Within ML-r2SCAN, monoclinic C12H26O2 [P2_1/c] (at T = 300 K) is found to have a LTC along the c-axis of 1.94 W/(m K).